Neural-network predictions for materials that may not exist (not simulated directly)

h-BN monolayer on a cobalt(0001) electrode by ML-r²SCAN+rVV10 → unrelaxed work of separation 0.86 J/m²